formula & symmetry & case & functional & remark & ε(+1/0) − Ev [eV] \\
\hline
In2Ge2O7 & C2/m & interstitial O & ML-HSE06 & further charges may be stable & 1.57 \\
SnCdAg2O3S & Cm & substitutional Sm on the Cd site (Sm(Cd)) & ML-HSE06 & further charges may be stable; 4f levels left out & 0.83 \\
TiPbO3 & P4mm & H interstitial defect (H(i)) & ML-DD-RSH-CAM & further charges may be stable & 2.84 \\
CH10AlFN2O6P2 & Cmcm & S on F's site & ML-HSE06 & further charges may be stable & 2.13 \\
Zn7MgO8 & P3m1 & O self-interstitial (O(i)) & ML-r2SCAN with HSE06 band edges & further charges may be stable & 0.70 \\
Li3CuGa4S8 & P-4 & Cu vacancy & ML-r2SCAN+rVV10 with HSE06 band edges & further charges may be stable & 0.12 \\
C7H7IO2 & P2_1 & substitutional N on the O site (N(O)) & ML-r2SCAN with HSE06 band edges & further charges may be stable & 0.18 \\
LaSiTe3 & P2_1/c & vacant Si site (Va(Si)) & ML-r2SCAN with HSE06 band edges & further charges may be stable & 0.38 \\